This document contains no calculations or measurements, only machine-learned estimates of what each named method would give. Some random noise has been added.

The binding energy E_b (> 0 is attractive) for neutral defects for Ag on Be's site next to Re on Be's site in wurtzite BeO (P63mc), according to surrogate HSE06, is 6.6 eV.
Our surrogate r2SCAN+rVV10 estimate of the impurity-modified work of separation for the Pd (001)-on-SnO2 (101) (rutile structure) interface carrying 5.5e14 C atoms per square centimetre (remark: this method failed a lab check: a work of adhesion's change between two substrates) is 1.1 J/m².
For a system consisting of Cr (110) on ZrN (110) (rock salt structure) with an amount of Cl equivalent to 3/4 ML where the two meet (remark: this method has passed no lab check, and failed one on pairs that react), the surrogate r2SCAN+rVV10 film-substrate work of separation (including relaxation, with the impurity remaining on the surface where it is more stable) is 2.2 J/m².
Applied to a vacancy on the Se sublattice next to a C interstitial defect in 2H-WSe2 (P63/mmc, hexagonal), surrogate HSE06 gives the complex binding energy (neutral defects, positive = bound) as about 3.28 eV.
Going by surrogate HSE06, the binding energy of the complex (neutral defects, > 0 is attractive) for the Hf-La pair (Hf<sub>i</sub>–La<sub>B</sub>) in cubic boron monoarsenide (F-43m, cubic) should be 1.2 eV.
Turning to an interstitial Na atom located at the SiGe3 (001)/Dy0.6Hf0.4O1.7 boundary (remark: an idealized interface; a learned potential made the glass), the surrogate r²SCAN segregation energy (best interface site versus semiconductor bulk, negative values favour pile-up) amounts to -3.6 eV.
As for Te_Si–Se_Si in Si (elemental silicon), the binding energy E_b for neutral pair from neutral constituents (positive means attraction) with surrogate HSE06 comes out at about 2.0 eV.
Within the surrogate r2SCAN+rVV10 approximation, the work of separation for the Sb (0001)/Nb-ended NbB2 (0001) (aluminium diboride structure) interface with 1.1e15 atoms/cm² of Cl (remark: this method has passed no lab check, and failed one on pairs that react) takes the value about 0.47 J/m².
The surrogate r²SCAN data give the segregation energy (minimum dopant energy over interface sites minus its energy within the semiconductor) for the RuO2 (rutile type)/Si (100) heterointerface hosting As substituting for Si (remark: an idealized interface) as -1.05 eV.
